Estimated by a model fitted to DFT

zinc-blende GaSb, Ptᵢ diffusion, neutral charge state by ML-predicted r²SCAN => migration barrier 0.54 eV
fcc Pt, diffusion of Pt-site P via Pt vacancies by ML-predicted r²SCAN => migration barrier 0.71 eV
zircon-type ZrSiO₄, diffusion of O-site I via O vacancies, 1+ charge state by ML-predicted HSE => migration barrier 4.31 eV
wurtzite BeO, Brᵢ diffusion, 1- charge state by ML-r²SCAN => migration barrier 0.96 eV
MgO (Fm-3m), C migration by the vacancy mechanism, rock-salt, on O's site, paired with a vacancy of O, charge +2 by ML-r²SCAN => migration barrier 2.85 eV
cuprite Cu₂O, Pdᵢ diffusion, 2+ charge state by surrogate r²SCAN => migration barrier 0.82 eV
tetragonal SrTiO₃, diffusion of O-site F via O vacancies, 3+ charge state by ML-estimated r²SCAN => migration barrier 0.66 eV
bixbyite In₂O₃, diffusion of In-site Na via In vacancies, 5- charge state by ML-predicted r²SCAN => migration barrier 1.93 eV
LaAlO3 (R-3c), Co migration by the interstitial mechanism, rhombohedral, charge +2 by ML-estimated r²SCAN => migration barrier 2.25 eV
hexagonal BN, Crᵢ diffusion, 1+ charge state by ML-HSE => migration barrier 0.24 eV
monoclinic ZrO₂, Siᵢ diffusion, 2+ charge state by estimated r²SCAN => migration barrier 2.6 eV
zinc-blende ZnS, diffusion of Zn-site Y via Zn vacancies, 1- charge state by surrogate r²SCAN => migration barrier 1.57 eV
rhombohedral LiTaO₃, Pdᵢ diffusion, 2+ charge state by estimated r²SCAN => migration barrier 1.68 eV
fcc Rh, diffusion of Rh-site Nb via Rh vacancies by surrogate r²SCAN => migration barrier 1.83 eV
monoclinic HfO₂, diffusion of O-site Se via O vacancies, 2+ charge state by ML-estimated HSE => migration barrier 2.85 eV
wurtzite GaN, Wᵢ diffusion, 6+ charge state by ML-r²SCAN => migration barrier 2.18 eV
SiC (F-43m), Ru migration by the interstitial mechanism, 3C, charge 0 by estimated r²SCAN => migration barrier 2.24 eV
wurtzite ZnO, diffusion of O-site As via O vacancies, 1+ charge state by estimated HSE => migration barrier 1.92 eV
rock-salt TaC, Fᵢ diffusion by ML-r²SCAN => migration barrier 1.14 eV
corundum Al₂O₃, Cᵢ diffusion, 2+ charge state by surrogate HSE => migration barrier 2.94 eV
garnet Y₃Al₅O₁₂, diffusion of O-site C via O vacancies, neutral charge state by ML-predicted r²SCAN => migration barrier 1.84 eV
bixbyite Sc₂O₃, Seᵢ diffusion, 2+ charge state by estimated HSE => migration barrier 1.75 eV
α-quartz SiO₂, Zrᵢ diffusion, 4+ charge state by estimated HSE => migration barrier 1.1 eV
GeO2 (P42/mnm), Se migration by the interstitial mechanism, rutile, charge 0 by ML-r²SCAN => migration barrier 0.68 eV
zinc-blende BAs, Nᵢ diffusion, neutral charge state by estimated HSE => migration barrier 1.62 eV
YOF (R-3m), Sb migration by the interstitial mechanism, rhombohedral, charge -1 by ML-estimated r²SCAN => migration barrier 1.19 eV
zinc-blende AlAs, diffusion of As-site Ga via As vacancies, 3+ charge state by ML-estimated HSE => migration barrier 2.32 eV
zinc-blende GaP, Beᵢ diffusion, 2+ charge state by ML-estimated r²SCAN => migration barrier 0.82 eV
fluorite-type CaF₂, Beᵢ diffusion, neutral charge state by ML-r²SCAN => migration barrier 0.91 eV
orthorhombic YF₃, Teᵢ diffusion, neutral charge state by ML-estimated r²SCAN => migration barrier 0.68 eV
hexagonal La₂O₃, Agᵢ diffusion, 2+ charge state by surrogate r²SCAN => migration barrier 1.14 eV
SnO2 (P42/mnm), Fe migration by the vacancy mechanism, rutile, on Sn's site, paired with a vacancy of Sn, charge -4 by estimated r²SCAN => migration barrier 2.59 eV